Estimated by a model fitted to DFT

| crystal | functional | remark | result |
|---|---|---|---|
| tetragonal CuAu(101) on a cubic NaCl(100) substrate | surrogate r2SCAN+rVV10 | this method failed a lab check: work of separation | work of interfacial separation 0.4 J m-2 |
| cubic BaZrO₃(100) on a rhombohedral KSmS₂(0001) substrate | surrogate r2SCAN+rVV10 | - | work of interfacial separation 0.59 J m-2 |
| tetragonal WO₃(001) on a cubic Cu₃VS₄(100) substrate | surrogate r2SCAN+rVV10 | - | work of interfacial separation 0.53 J m-2 |
| interface between Mg(0001) and rock salt-type TaN(001) | surrogate r2SCAN+rVV10 | this method has passed no lab check, and failed one on pairs that react | work of separation (WoS) 1.39 J m-2 |
| WC-type MoP(101̄1) on a cubic NaBr(110) substrate | surrogate r2SCAN+rVV10 | this method failed a lab check: work of separation | work of interfacial separation 0.72 J m-2 |
| interface between AgMg(110) and CaZrO₃(001) | surrogate r2SCAN+rVV10 | this method failed a lab check: a work of adhesion's change between two substrates | work of separation (WoS) 1.27 J m-2 |
| monoclinic Gd₃BiO₃(100) on a cubic CaS(100) substrate | surrogate r2SCAN+rVV10 | - | work of interfacial separation 1.04 J m-2 |
| tetragonal CuAlS₂(101) on an orthorhombic InVO₄(010) substrate | surrogate r2SCAN+rVV10 | - | work of interfacial separation 1.43 J m-2 |
| tetragonal Sn(100) on a hexagonal CdSe(101̄0) substrate | surrogate r2SCAN+rVV10 | this method failed a lab check: work of separation | work of interfacial separation 0.53 J m-2 |
| cubic LaMg(110) on a rhombohedral Sr₂NI(0001) substrate | surrogate r2SCAN+rVV10 | this method failed a lab check: work of separation | work of interfacial separation 0.42 J m-2 |
| tetragonal TiSb₂(101) on a cementite-type Cr₃C(010) substrate | surrogate r2SCAN+rVV10 | - | work of interfacial separation 3.66 J m-2 |
| orthorhombic Pd₃B(001) on a monoclinic MoO₂(100) substrate | surrogate r2SCAN+rVV10 | - | work of interfacial separation 1.49 J m-2 |